To the reader: each result here is what a machine-learned model estimates the named functional would give, not a calculation or measurement. Some random noise has been added.

The surrogate r2SCAN value of the segregation energy (negative when the best interface site is more stable than a site inside the semiconductor) for interstitial Zr where Nb5Si3 (relaxed from COD 1528784) meets Ge(111) (remark: an idealized interface) is about -2.3 eV.
The surrogate HSE06 neutral complex binding energy for Sb occupying one S site and an empty W lattice site side by side in monolayer WS2 is 1.67 eV.
In this work, the solute segregation energy (energy with the dopant at its preferred interface site less that with it in the semiconductor) for an interstitial H atom in the interfacial region of Bi (arsenic type)/Ge(111) (remark: an idealized interface) at the surrogate r2SCAN level is about -0.64 eV.
The predicted pair binding strength (energy by which the neutral pair lies below its separate neutral constituents) for an extra Ru atom between lattice sites in the first coordination shell of a single Sb atom replacing O in α-Al2O3, using surrogate HSE06, is 4.4 eV.
Evaluating the total binding energy for a vacancy with two N and one Zn on neighbouring lattice sites in Si (Fd-3m) (remark: all defects neutral) with surrogate HSE06 gives about 6.3 eV.
When the complex formed when one Co atom in an interstitial position joins a vacant site bordered by one B in substitutional positions in Si (remark: all defects neutral) is treated with surrogate HSE06, the interstitial-to-cluster binding energy is about 4.0 eV.
At the surrogate r2SCAN level, the interfacial segregation energy (energy at the preferred interface site, taking the semiconductor interior as zero) for an extra vanadium atom between lattice sites at the interface of amorphous HfO2 on Si(001) (remark: an idealized interface; a learned potential made the glass) is 0.0 eV.
The surrogate r2SCAN data give the relaxed interfacial work of separation for Sn(100) on VN(001) (rock salt structure) with 2.7e14 C atoms per square centimetre between them (remark: not checked against measurements) as 1.05 J/m².
As for a vacancy whose nearest neighbours include three C and one Zn in Ge (remark: all defects neutral), the overall binding energy with surrogate HSE06 comes out at 1.0 eV.
Q: What is the surrogate HSE06 defect binding energy (pair and separate parts all uncharged, positive means bound) for La occupying one Ge site in the first coordination shell of a single C atom replacing Ge in germanium? A: 1.7 eV.
The pair binding energy for the Ta_Si substitutional defect and Cu at an interstitial site in adjacent positions in the silicon lattice (remark: all defects neutral), according to surrogate HSE06, is about 2.50 eV.
Using surrogate HSE06, we find that the total cluster binding energy for a monovacancy with two Te and one Zn substituted in its first shell in germanium (remark: all defects neutral) is about 5.8 eV.
[surrogate r2SCAN] The solute segregation energy (energy with the dopant at its preferred interface site less that with it in the semiconductor) for PdSn on Si(111) with one Au atom in an interstitial position at the interface (remark: an idealized interface) is about -2.78 eV.
